README: all listed values are machine-learned estimates of what the stated method would give and should not be cited as calculations or measurements. Some random noise has been added.

Turning to the Cr-Mn pair (Cr_Ge–Mn_Ge) in zinc-blende SiGe (chemically ordered alloy), the ML-predicted hybrid DFT (HSE06) pairing energy (neutral pair from neutral constituents, positive = bound) amounts to 0.3 eV.
In the case of a single C2V defect in diamond cubic Si (Fd-3m) with one scandium atom in an interstitial position attached, the sequential binding energy (energy with which the preformed neutral cluster holds one further neutral interstitial) from ML-predicted hybrid DFT (HSE06) is 5.4 eV.
Applied to the complex formed by calcium on the silicon site and a hydrogen interstitial defect in zincblende SiGe (F4̄3m, ordered alloy), ML-predicted hybrid DFT (HSE06) gives the binding energy (positive if they attract) (between neutral defects) as 2.3 eV.
Using ML-predicted hybrid DFT (HSE06), we find that the association energy for neutral pair from neutral constituents (isolated defects minus complex) for C_i–Mo_i in α-germanium is about 2.1 eV.
The ML-predicted hybrid DFT (HSE06) data give the total binding energy (energy released on assembling the neutral cluster from isolated neutral defects) for a dopant-vacancy complex of composition ZnGa3V in diamond cubic Si as 5.2 eV.
Density functional theory with ML-predicted hybrid DFT (HSE06) puts the complex binding energy for neutral defects (positive if bound) for a nearest-neighbor Br_Si–In_Si pair in diamond cubic Si (Fd-3m) at 2.3 eV.
Turning to Si containing an interstitial titanium atom attached to a vacancy decorated with three Al on adjacent substitutional sites, the ML-predicted hybrid DFT (HSE06) interstitial trapping energy (energy before capture minus energy after, neutral charge states throughout) amounts to 1.66 eV.
In the ML-predicted hybrid DFT (HSE06) description of Pd on Ge's site next to W on Si's site in zinc-blende SiGe (F-43m, an ordered alloy), the binding energy (positive if they attract) (between neutral defects) is 0.63 eV.
In the ML-predicted hybrid DFT (HSE06) description of Cd_Si–Ta_Si in diamond cubic Si, the binding energy (isolated defects minus complex) for neutral defects is 1.4 eV.
The short answer is that the ML-predicted hybrid DFT (HSE06) E_bind for neutral defects (positive if bound) for interstitial Li next to interstitial Li in zinc-blende SiGe (F-43m, an ordered alloy) is about 1.1 eV.
For a substitutional selenium dopant next to an oxygen interstitial defect in Si-I, the association energy (energy released on pairing) for neutral defects at the ML-predicted hybrid DFT (HSE06) level of theory is about 0.94 eV.
When B at an interstitial site paired with vanadium at an interstitial site in α-Ge is treated with ML-predicted hybrid DFT (HSE06), the E_bind for neutral defects (> 0 is attractive) is about 1.91 eV.
Checked the ML-predicted hybrid DFT (HSE06) binding energy E_b (positive if bound) for neutral pair from neutral constituents for the complex formed by a H interstitial and Pt at a substitutional site in α-germanium and got 1.6 eV.
ML-predicted hybrid DFT (HSE06) predicts the total vacancy-dopant binding energy for a monovacancy with one Se and two Mg substituted in its first shell in diamond cubic Si (Fd3̄m) (remark: all defects neutral) to be about 6.1 eV.
Here the association energy (energy released on pairing) for neutral pair from neutral constituents for As on Si's site next to Cu on Si's site in zinc-blende SiGe (F-43m, an ordered alloy) is given by ML-predicted hybrid DFT (HSE06) as 1.1 eV.
